1. AgGe2P3(001) slab (space group No. 9): an ML model of the study of adsorption in HSE06+D4 (starting from r2SCAN's structures) S adsorption energy (HSE06+D4) -0.63 eV
2. amorphous Ti0.9Ge0.1O2 on GaN: ML-r2SCAN with hybrid band edges (remark: a learned potential made the glass; this method failed a lab check) electron barrier height 0.74 eV
3. Ru3GaPb2(10-11) slab (space group No. 191): ML-DFT-r2SCAN r²SCAN adsorption energy of N -0.42 eV
4. Mg2Be3Al5H5O15(010) slab (space group No. 35), from the bulk band edges: ML-DFT-r2SCAN valence band maximum below the vacuum level 6.35 eV
5. CdBeGe2N4 (space group No. 82), cadmium diffusing interstitially, ion charge: 3, path: the easiest: ML-r2SCAN on a learned potential's paths migration energy 0.46 eV
6. orthorhombic hafnium monosilicide (110) on top of rhombohedral molybdenum disulfide (0001): ML-r2SCAN+rVV10 with HSE06 band edges (remark: this method failed a lab check) n-type Schottky barrier 0.44 eV
7. junction between PbZr0.25Ti0.75O3 and calcium hafnate, coherently strained to (001)-oriented LSAT: an ML model of a dielectric-dependent hybrid with spin–orbit coupling (remark: this method failed a lab check) valence band offset ΔEv (positive if lower in CaHfO3) 1.47 eV
8. Lu2NiO5 (space group No. 63), oxygen vacancy: ML-DFT-HSE06 (remark: further charges may be stable) E(+1/0) - E_VBM 1.19 eV